{"compound": "Sr2Ag2NiO2Se2", "space_group": "I4/mmm", "method": "ML-HSE06 hybrid DFT", "clamped-ion dielectric permittivity ε(∞)": 6.18}
{"compound": "TaPtGa", "space_group": "F-43m", "method": "ML-r2SCAN meta-GGA", "clamped-ion dielectric permittivity ε(∞)": 18.9}
{"compound": "Rb2SeCl6", "space_group": "Fm-3m, #225", "method": "ML-r2SCAN and r2SCAN+rVV10", "clamped-ion dielectric permittivity ε(∞)": 3.56}
{"compound": "NaBrO3 (sodium bromate)", "space_group": "P2_13, #198", "method": "ML-r2SCAN meta-GGA", "clamped-ion dielectric permittivity ε(∞)": 2.65}
{"compound": "Bi2P4O13", "space_group": "C2/c, #15", "method": "ML-r2SCAN meta-GGA", "high-frequency dielectric constant ε∞ (r2SCAN)": 3.17}
{"compound": "TiP2O7 (titanium pyrophosphate)", "space_group": "Pa-3, #205", "method": "ML-r2SCAN meta-GGA", "high-frequency dielectric constant ε∞ (r2SCAN)": 3.37}
{"compound": "Ba2Hf7O16", "space_group": "R-3", "method": "ML-r2SCAN meta-GGA", "clamped-ion dielectric permittivity ε(∞)": 4.36}
{"compound": "HfZn3Si9Ru2O27", "space_group": "R-3, #148", "method": "ML-r2SCAN meta-GGA", "high-frequency dielectric constant ε∞ (r2SCAN)": 3.64}
{"compound": "Hf4Al2NiSb2Pd3", "space_group": "I-42d", "method": "ML-r2SCAN meta-GGA", "clamped-ion dielectric permittivity ε(∞)": 19.4}
{"compound": "Ca6N2Te3", "space_group": "I4/mmm, #139", "method": "ML-r2SCAN and r2SCAN+rVV10", "clamped-ion dielectric permittivity ε(∞)": 5.85}
{"compound": "Ba2CaP2", "space_group": "Cmcm, #63", "method": "ML-r2SCAN meta-GGA", "high-frequency dielectric constant ε∞ (r2SCAN)": 7.08}
{"compound": "YTaON2", "space_group": "P-1, #2", "method": "ML-r2SCAN meta-GGA", "high-frequency dielectric constant ε∞ (r2SCAN)": 7.27}
{"compound": "H14OC4N2F6", "space_group": "P-1, #2", "method": "ML-r2SCAN meta-GGA", "high-frequency dielectric constant ε∞ (r2SCAN)": 2.04}
{"compound": "Cs2TlYI6", "space_group": "P2_1/c, #14", "method": "ML-r2SCAN meta-GGA", "high-frequency dielectric constant ε∞ (r2SCAN)": 3.68}
{"compound": "Ca3Cd2O5", "space_group": "R-3m, #166", "method": "ML-HSE06 hybrid DFT", "clamped-ion dielectric permittivity ε(∞)": 3.91}
{"compound": "Sr2Cl3F13", "space_group": "P-1, #2", "method": "ML-PBE0", "clamped-ion dielectric permittivity ε(∞)": 2.24}